Approximate values: calculated results with some random noise added.

Here the band offset shift (In$_{0.5}$Ga$_{0.5}$As − InP) for bismuth substituted for arsenic or phosphorus at the interface between In$_{0.5}$Ga$_{0.5}$As and the InP(001) substrate (0.72×10¹⁴/cm²) is given by approximate r2SCAN meta-GGA as 0.0 eV.
In approximate HSE06 hybrid DFT, the band offset shift (AlN − GaN) associated with Fe in place of Al or Ga at the interface of AlN on GaN(0001) (2.85×10¹⁴ per cm²) is about -0.09 eV.
For a system consisting of Si$_{0.5}$Ge$_{0.5}$ on (001) Si with Sn substitution for either Ge or Si at the interface (0.84×10¹⁴/cm²) (remark: the alloy is an ordered stand-in), the approximate r2SCAN meta-GGA change in the band discontinuities (Si$_{0.5}$Ge$_{0.5}$ minus silicon) is about 0.01 eV.
The approximate HSE06 hybrid DFT value of the band offset shift (In$_{0.25}$Ga$_{0.75}$As − GaAs) for boron substituted for gallium or indium at the interface between In$_{0.25}$Ga$_{0.75}$As and the GaAs(001) substrate (1.56×10¹⁴/cm²) is about -0.02 eV.
System: iron substituted for aluminum or gallium at the interface between Al$_{0.5}$Ga$_{0.5}$As and the GaAs(001) substrate (1.56×10¹⁴/cm²); functional: approximate HSE06 hybrid DFT; band offset shift (Al$_{0.5}$Ga$_{0.5}$As − GaAs): 0.00 eV.
We report the approximate r2SCAN meta-GGA change in the band discontinuities (GaP minus silicon) for C in place of Si at the interface of GaP on Si(001) (1.69×10¹⁴ per cm²) as about 0.02 eV.
The entry for iron substituted for aluminum or indium at the interface between In$_{0.5}$Al$_{0.5}$As and the InP(001) substrate (1.43×10¹⁴/cm²) records the approximate HSE06 hybrid DFT band offset shift (In$_{0.5}$Al$_{0.5}$As − InP) as about 0.0 eV.
With approximate r2SCAN meta-GGA, the band offset shift (In$_{0.5}$Ga$_{0.5}$As − InP) for Bi in place of As or P at the interface of In0.5Ga0.5As on InP(001) (0.72×10¹⁴ per cm²) is 0.02 eV.
Entry for N in place of Si at the interface of GaP on Si(001) (1.69×10¹⁴ per cm²) (remark: another sort of site lies lower): approximate r2SCAN meta-GGA change in the band discontinuities (GaP minus silicon) = about -0.02 eV.
As for Sb in place of N at the interface of Al0.25Ga0.75N on GaN(0001) (0.71×10¹⁴ per cm²), the band offset shift (Al$_{0.25}$Ga$_{0.75}$N − GaN) with approximate r2SCAN meta-GGA comes out at -0.05 eV.
Approximate r2SCAN meta-GGA predicts the band offset shift (In$_{0.25}$Ga$_{0.75}$As − GaAs) for P replacing As at the interface between In$_{0.25}$Ga$_{0.75}$As and the GaAs(001) substrate (1.56×10¹⁴/cm²) to be -0.01 eV.
The change in the band-edge discontinuities (Ge side minus Si side) that approximate HSE06 hybrid DFT assigns to Pb replacing Ge or Si at the interface between Ge and the Si(110) substrate (1.59×10¹⁴/cm²) is about -0.04 eV.
Based on approximate r2SCAN meta-GGA, the band offset shift (In$_{0.5}$Al$_{0.5}$As − InP) for scandium substituted for aluminum or indium at the interface between In$_{0.5}$Al$_{0.5}$As and the InP(001) substrate (1.43×10¹⁴/cm²) is estimated at about -0.03 eV.
Within approximate r2SCAN meta-GGA, the change in the band discontinuities (GaAs minus germanium) for Sn in place of Ge at the interface of GaAs on Ge(001) (1.55×10¹⁴ per cm²) comes to about -0.01 eV.
The approximate r2SCAN meta-GGA data give the change in the band-edge discontinuities (Ge side minus Si side) for Sn replacing Ge or Si at the interface between Ge and the Si(001) substrate (0.84×10¹⁴/cm²) as about -0.03 eV.
The change in the band discontinuities (Si$_{0.75}$Ge$_{0.25}$ minus silicon) for Si$_{0.75}$Ge$_{0.25}$ on (110) Si with C substitution for either Ge or Si at the interface (1.19×10¹⁴/cm²) (remark: the alloy is an ordered stand-in), according to approximate HSE06 hybrid DFT, is about 0.0 eV.
